Properties predicted by machine learning for known or invented materials:

Task: estimate the ML-r²SCAN+rVV10 and r²SCAN result for tellurium disulfide (TeS2) [Pnma].
Answer: hole Fröhlich coupling constant 1.65

Q: What does ML-r²SCAN+rVV10 shifted to the HSE06 gap give for C13H19BrPt4 [P2_1]?
A: The absorption coefficient at 589 nm from direct transitions is 0.0 per μm.

Task: estimate the ML-r²SCAN+rVV10 result for RbBi2Br7 [P-1].
Answer: conduction-band density-of-states effective mass 2.16 mₑ

Task: estimate the ML-hybrid DFT (HSE06) result for GeSbTe2I [P321].
Answer: birefringence 1.031

Task: estimate the ML-r²SCAN shifted to the HSE06 gap result for Cd3Ta2S8 [C2/c].
Answer: Abbe value 7.1

Task: estimate the ML-r²SCAN+U result for NiSbLa4 [I4_1md].
Answer: absorptive part of the interband relative permittivity at 3 eV 12.2

Q: What does ML-DFT (r2SCAN) give for Mg12Zn18Ni5Rh5 [P2_1]?
A: The real part of the dielectric function at 633 nm is -6.8.

Q: What does ML-DFT (r2SCAN) give for Sr10N5ClF4 [R-3m]?
A: The in-plane electron effective mass m*ab is 0.43 mₑ.

Task: estimate the ML-r²SCAN+U+rVV10 and HSE06 result for MnBa2F6 [C2/c].
Answer: electronic polarizability 11.0 Å³ per formula unit

Task: estimate the ML-hybrid DFT (HSE06) result for Na4BaHg3F12 [Im-3].
Answer: estimated minimum direct energy gap 4.25 eV

Task: estimate the ML-r²SCAN+rVV10 result for SrSnO2 [P2_1/m].
Answer: cohesive energy Ec including the spin-orbit interaction 4.99 eV per atom

Q: What does ML-DFT (r2SCAN) give for CaAuF6 [P-1]?
A: The estimated min. direct gap (incl. SOC) is 1.13 eV.